Surrogate-model predictions for known or invented materials (not simulated directly)

ML-r²SCAN+rVV10 run on Ca3MgS4 (P4/mmm) finished: vibrational free energy (50 K) = 37.3 meV/atom
ML-r²SCAN run on Ac2SbIrO8 (P-1) finished: vibrational free energy (50 K) = 62.0 meV/atom
ML-r²SCAN run on Zr5P3 (P63/mcm) finished: vibrational free energy (50 K) = 38.9 meV/atom
ML-r²SCAN run on Hf3Ga2 (P4/mbm) finished: vibrational free energy (50 K) = 24.8 meV/atom
ML-r²SCAN+U run on Sr2CrUO6 (P21/c) finished: vibrational free energy (50 K) = 56.1 meV/atom
ML-r²SCAN+rVV10 run on MgGa8Ni3Te4S12 (R3) finished: vibrational free energy (50 K) = 37.5 meV/atom
ML-r²SCAN+U run on Pb2Mo3O8 (P-1) finished: vibrational free energy (50 K) = 61.9 meV/atom
ML-r²SCAN+rVV10 run on As6P4S15 (C2) finished: vibrational free energy (50 K) = 44.0 meV/atom
ML-r²SCAN+U run on PrSnMoO6 (P21) finished: vibrational free energy (50 K) = 65.7 meV/atom
ML-r²SCAN run on SrPd(SO4)2 (C2/m) finished: vibrational free energy (50 K) = 88.5 meV/atom
ML-r²SCAN+rVV10 run on W9Se13S17 (P-1) finished: vibrational free energy (50 K) = 41.9 meV/atom
ML-r²SCAN run on YCuW2O8 (P2/c) finished: vibrational free energy (50 K) = 66.7 meV/atom
ML-r²SCAN+rVV10 run on BaAu2GeSe2La2 (C2) finished: vibrational free energy (50 K) = 17.3 meV/atom
ML-r²SCAN run on ThAuSc (P63mc) finished: vibrational free energy (50 K) = 18.2 meV/atom
ML-r²SCAN+U run on ekanite (Ca2ThSi8O20) finished: vibrational free energy (50 K) = 93.1 meV/atom
ML-r²SCAN+rVV10 run on Ba2GaGeAs (P21/m) finished: vibrational free energy (50 K) = 19.2 meV/atom